Estimated by a model fitted to DFT

Q: What does estimated HSE06 give for the Hf_Ge-Li_Ge pair in α-quartz GeO2?
A: The binding energy, neutral complex from neutral partners is 1.25 eV.

Q: What does ML-HSE06 give for one Zr atom in place of a host Si atom and the Sc-on-Si substitution side by side in low quartz (SiO2)?
A: The association energy for Sc_Si(0) + Zr_Si(0) → Sc_Si–Zr_Si(0) is 0.32 eV.